{"formula": "cubic SrS(100)/cubic Sc2O3(100) stack", "xc": "ML-r2SCAN+rVV10 with HSE06 band edges", "valence band offset (SrS relative to Sc2O3) [eV]": 1.74}
{"formula": "P21/m HfS3(001) on P-3m1 PtS2(0001)", "xc": "ML-r2SCAN+rVV10 with HSE06 band edges", "valence band offset (HfS3 relative to PtS2) [eV]": -0.82}
{"formula": "cubic Cu3NbS4(110)/hexagonal WS2(0001) stack", "xc": "ML-r2SCAN+rVV10 with HSE06 band edges", "valence band offset (Cu3NbS4 relative to WS2) [eV]": 0.29}
{"formula": "SiO2(001) [P43212]/tetragonal YPO4(110) stack", "xc": "ML-r2SCAN+rVV10 with HSE06 band edges", "valence band offset (SiO2 relative to YPO4) [eV]": 0.08}
{"formula": "orthorhombic SrZnO2(001)/cubic CeO2(111) stack", "xc": "ML-r2SCAN+rVV10 with HSE06 band edges", "valence band offset (SrZnO2 relative to CeO2) [eV]": 0.40}
{"formula": "cubic Si(111)/hexagonal InGaO3(0001) stack", "xc": "ML-r2SCAN+rVV10 with HSE06 band edges", "valence band offset (Si relative to InGaO3) [eV]": 3.05}
{"formula": "cubic Y3Al5O12(100)/cubic SrTiO3(110) stack", "xc": "ML-r2SCAN+rVV10 with HSE06 band edges", "valence band offset (Y3Al5O12 relative to SrTiO3) [eV]": -0.70}
{"formula": "trigonal La2O3(0001)/orthorhombic Ag2BaSnSe4(001) stack", "xc": "ML-r2SCAN+rVV10 with HSE06 band edges", "valence band offset (La2O3 relative to Ag2BaSnSe4) [eV]": -2.18}
{"formula": "P42/mnm TiO2(101) on P-3m1 ZrSe2(0001)", "xc": "ML-r2SCAN+rVV10 with HSE06 band edges", "valence band offset (TiO2 relative to ZrSe2) [eV]": -1.33}
{"formula": "cubic TiPtGe(100)/GdP(100) [F-43m] stack", "xc": "ML-r2SCAN+rVV10 with HSE06 band edges", "remark": "4f levels left out", "valence band offset (TiPtGe relative to GdP) [eV]": 0.82}
{"formula": "Pnma GeS(001) on P42/nmc ZrO2(001), fit 2", "xc": "ML-r2SCAN+rVV10 with HSE06 band edges", "valence band offset (GeS relative to ZrO2) [eV]": 3.53}
{"formula": "cubic SrCl2(110)/chalcopyrite AgAlTe2(101) stack", "xc": "ML-r2SCAN+rVV10 with HSE06 band edges", "valence band offset (SrCl2 relative to AgAlTe2) [eV]": -3.16}
{"formula": "rhombohedral RbSmO2(10-14)/cubic InP(111)B stack", "xc": "ML-r2SCAN+rVV10 with HSE06 band edges", "remark": "4f levels left out", "valence band offset (RbSmO2 relative to InP) [eV]": -1.63}
{"formula": "Pm-3m SrMnO3(100) on Ia-3 Gd2O3(110)", "xc": "ML-r2SCAN+rVV10 with HSE06 band edges", "remark": "4f levels left out", "valence band offset (SrMnO3 relative to Gd2O3) [eV]": 0.25}
{"formula": "tetragonal ZnF2(100)/TiO2(100) [P42/mnm] stack", "xc": "ML-r2SCAN+rVV10 with HSE06 band edges", "valence band offset (ZnF2 relative to TiO2) [eV]": -1.85}
{"formula": "half-Heusler YNiSb(110)/cubic Si(111) stack", "xc": "ML-r2SCAN+rVV10 with HSE06 band edges", "valence band offset (YNiSb relative to Si) [eV]": 0.36}
{"formula": "orthorhombic Sb2S3(100)/hexagonal K3As(0001) stack", "xc": "ML-r2SCAN+rVV10 with HSE06 band edges", "valence band offset (Sb2S3 relative to K3As) [eV]": -1.30}
{"formula": "orthorhombic Ca2Ge(011)/CaF2-type UN2(110) stack", "xc": "ML-r2SCAN+rVV10 with HSE06 band edges", "valence band offset (Ca2Ge relative to UN2) [eV]": 1.18}
{"formula": "tetragonal SnO2(110)/cubic BaSnO3(100) stack", "xc": "ML-r2SCAN+rVV10 with HSE06 band edges", "valence band offset (SnO2 relative to BaSnO3) [eV]": -0.46}
{"formula": "R-3m CaCN2(01-12) on Fm-3m Xe(100), fit 2", "xc": "ML-r2SCAN+rVV10 with HSE06 band edges", "valence band offset (CaCN2 relative to Xe) [eV]": 2.84}
{"formula": "R-3m GaGeTe(0001) on Cmce Bi2TeO6(010)", "xc": "ML-r2SCAN+rVV10 with HSE06 band edges", "valence band offset (GaGeTe relative to Bi2TeO6) [eV]": 2.53}
{"formula": "hexagonal LaSeF(10-10)/orthorhombic BaMgF4(010) stack", "xc": "ML-r2SCAN+rVV10 with HSE06 band edges", "valence band offset (LaSeF relative to BaMgF4) [eV]": 4.83}
{"formula": "monoclinic SrGa4O7(100)/cubic BaSnO3(110) stack", "xc": "ML-r2SCAN+rVV10 with HSE06 band edges", "valence band offset (SrGa4O7 relative to BaSnO3) [eV]": 0.12}
{"formula": "orthorhombic InSbS3(001)/hexagonal GaN(10-10) stack", "xc": "ML-r2SCAN+rVV10 with HSE06 band edges", "valence band offset (InSbS3 relative to GaN) [eV]": 0.15}